Surrogate-model predictions

Compound & Theory & Remark & W$_{sep}$ [J m-2] \\
\hline
MgPd(100) deposited on Ba$_2$TiO$_4$(10$\bar{1}$) & ML-predicted r2SCAN+rVV10 & this method failed a lab check: work of separation & 1.15 \\
P63/mmc MnBi(10-10) on I-43d Y2C3(110) & ML-predicted r2SCAN+rVV10 & - & 1.68 \\